Surrogate-model predictions for possibly hypothetical materials (not first-principles results)

At the ML-DFT (r2SCAN) level, OsNp intermetallic in #221 shows an unscreened plasma frequency of 4.80 eV.

According to ML-r2SCAN+rVV10, RbAg2TaTe4 in P-6 has a shear modulus of elasticity of 7.6 GPa.

According to ML-HSE06 + spin-orbit coupling, In0.875Al0.125As0.625P0.375/InAs on InP(001) (remark: this method failed a lab check) has a band offset CBM(InAs) − CBM(In₀.₈₇₅Al₀.₁₂₅As₀.₆₂₅P₀.₃₇₅) of -0.35 eV.

At the ML-DFT (r2SCAN) level, the (101̄2) surface plane of zirconium gold sulfide (Zr₅Au₃S) in #193 shows a surface energy σ of 1.60 J/m².

According to ML-r2SCAN+U, thallium vanadium oxide (TlVO₂) in #122 has a shear modulus of elasticity of 14.0 GPa.

According to ML-DFT (r2SCAN), Mn2FeCo in P4/nmm has an unscreened plasma frequency of 3.24 eV.

According to ML-r2SCAN+rVV10 with HSE06 band edges, AgGaTe₂(110) (I4̄2d) with an YSe(100) (Fm3̄m) overlayer (remark: this method failed a lab check) has an n-type Schottky barrier of 0.43 eV.

At the ML-r2SCAN+rVV10 with HSE06 band edges level, Mo(110) on Pb-ended PbTiO3(100) (tetragonal perovskite structure) shows an n-type Schottky barrier of 0.69 eV.

According to ML-DFT (r2SCAN), Zr₃Ga₂Fe₂Pt intermetallic in #217 has a predicted VBM–CBM gap of 0.00 eV.

At the ML-DFT (r2SCAN) level, the (210) surface of NbCoZn2 in F-43m shows a surface energy σ of 2.01 J/m².

According to ML-r2SCAN+rVV10, yttrium scandium sulfide (YSc₇S₁₂) in #11 has a CBM effective mass of 0.93 m_0.

At the ML-r2SCAN+rVV10 level, a NbAs(001) (I4₁md)/GaP(111)A (F4̄3m) junction, fit 2 (remark: this method failed a lab check) shows a work of separation of 3.08 J/m².